{"compound": "GaSb/AlAsSb (Sb content 31.25%), strained to GaSb (001)", "method": "ML-HSE06 + SOC", "remark": "this method failed a lab check", "valence-band offset (GaSb minus AlAs0.6875Sb0.3125) [eV]": 0.61}
{"compound": "In0.25Ga0.75As0.25P0.75/InGaP (In content 37.5%), strained to GaAs (001)", "method": "ML-HSE06 + SOC", "remark": "this method failed a lab check", "valence-band offset (In0.25Ga0.75As0.25P0.75 minus In0.375Ga0.625P) [eV]": 0.14}
{"compound": "GaAsP (P content 12.5%)/ZnCdSe (Zn content 93.75%), strained to GaAs (110)", "method": "ML-HSE06 + SOC", "remark": "this method failed a lab check", "valence-band offset (GaAs0.875P0.125 minus Zn0.9375Cd0.0625Se) [eV]": 0.88}
{"compound": "Zn0.3125Mg0.6875S0.4375Te0.5625/Hg0.0625Cd0.9375S0.25Se0.75 on CdSe0.875Te0.125(001)", "method": "ML-HSE06 + SOC", "remark": "this method failed a lab check", "valence-band offset (Zn0.3125Mg0.6875S0.4375Te0.5625 minus Hg0.0625Cd0.9375S0.25Se0.75) [eV]": 0.22}
{"compound": "Zn0.375Cd0.625Se/AlAs0.75Sb0.25 on InP(001)", "method": "ML-HSE06 + SOC", "remark": "this method failed a lab check", "valence-band offset (Zn0.375Cd0.625Se minus AlAs0.75Sb0.25) [eV]": -0.79}
{"compound": "GaP/AlAsP (P content 6.25%), strained to GaAs0.75P0.25 (110)", "method": "ML-HSE06 + SOC", "remark": "this method failed a lab check", "valence-band offset (GaP minus AlAs0.9375P0.0625) [eV]": 0.16}
{"compound": "InGaAs (In content 81.25%)/InAlP (In content 62.5%), strained to GaAs (110)", "method": "ML-HSE06 + SOC", "remark": "this method failed a lab check", "valence-band offset (In0.8125Ga0.1875As minus In0.625Al0.375P) [eV]": 0.91}
{"compound": "In0.6875Al0.125Ga0.1875As0.1875P0.8125/AlAsSb (Sb content 43.75%), strained to GaSb (001)", "method": "ML-HSE06 + SOC", "remark": "this method failed a lab check", "valence-band offset (In0.6875Al0.125Ga0.1875As0.1875P0.8125 minus AlAs0.5625Sb0.4375) [eV]": -0.14}